Learned estimates of DFT results for known or invented materials

With ML-HSE06, we obtain for MnLi3NaH6 in R-3m an estimated band gap of 2.72 eV.

Calculations on the GaN(000-1)/VPt2 interface with ML-r2SCAN with HSE06 band edges (remark: this method failed a lab check) yield an electron barrier of 0.96 eV.

With ML-HSE06+D3, we obtain for HfZn2ON2 in Cmc2_1 a formation energy of -1.26 eV/atom.

Calculations on Mg2Ca2BaF10 in R-3m with ML-r2SCAN yield a shear modulus of 38.7 GPa.

Calculations on 1L-MoSi2N4 supported on NiSi2(111) with ML-r2SCAN+rVV10 with HSE06 band edges (remark: this method failed a lab check) yield an electron barrier of 0.83 eV.

With ML-r2SCAN, we obtain for a neutral Se vacancy in Li6Si2Se7 in C2/c (Se-rich) a formation energy of 2.24 eV.

With ML-r2SCAN+D3, we obtain for a-As38Se31Ti17Te14 (remark: a learned potential made the glass) an estimated gap without tail states of 1.34 eV.

With ML-r2SCAN, we obtain for Ta2HfSi6 in C222 a shear modulus of 148 GPa.

With ML-r2SCAN, we obtain for Sn7Sc7Li7SrO30 in P-1 an electronic permittivity by r2SCAN of 3.87.

With an ML model of the study of a defect (r2SCAN, against HSE06's band edges), we obtain for an interstitial Au atom in NbBi3O7 in C222_1 (remark: further charges may be stable) a defect's formation energy in mid-gap, under the growth that favours it of 2.50 eV.

With ML-r2SCAN, we obtain for CuRaSi2S6 in I4/mmm an electron effective mass of 8.9 m_e.

With an ML model of a learned potential, we obtain for amorphous Ge12Ga21Sb67 a density of 5.50 g/cm³.

Calculations on monoclinic HfTe3(001)/monoclinic YNbO4(010) with ML-r2SCAN+rVV10 with HSE06 band edges (remark: this method failed a lab check) yield an electron barrier of 1.90 eV.

Calculations on V3Si on O-terminated diamond(110) with ML-r2SCAN with HSE06 band edges (remark: this method failed a lab check) yield an electron barrier of 3.28 eV.

With ML-r2SCAN+rVV10 with HSE06 band edges, we obtain for cubic PbTe(100) covered by TiO2(112) [I4_1/amd] a valence offset (film less substrate) of -3.54 eV.

With ML-r2SCAN+rVV10, we obtain for Ag(111) on LiF(001) (rock salt structure) (remark: this method failed a lab check) a work of separation of 0.36 J/m².

Calculations on the (001) CuBr2O6 surface in P2_1/m (from the bulk band edges) with ML-HSE06 yield an ionization potential of 8.30 eV.

Calculations on the (021) Ti4C2As surface in Cmcm with ML-PBEsol yield a surface energy of 2.21 J/m2.

With ML-r2SCAN, we obtain for Ag and Mo on each other's sites in Ag2Mo2O7 in P-1 (charge: 0) an energy to exchange two nearby atoms of 3.67 eV.

Calculations on C14H18N2O5 in P-1 with ML-r2SCAN and r2SCAN+rVV10 yield an electronic permittivity of 2.83.

Calculations on a dilute Rh solute in Ru in P63/mmc with ML-r2SCAN yield a heat of solution from its element of 0.04 eV.

With ML-r2SCAN+rVV10 with HSE06 band edges, we obtain for Ca(111) on orthorhombic perovskite-structured LaGaO3(120) an electron barrier of 1.50 eV.

With ML-r2SCAN+rVV10 with HSE06 band edges, we obtain for cubic LaZn(110)/B1 KF(100), fit 2 (remark: this method failed a lab check) an electron barrier of 1.04 eV.

Calculations on Co2FeW in P4/mmm with ML-r2SCAN yield a plasma frequency of 4.28 eV.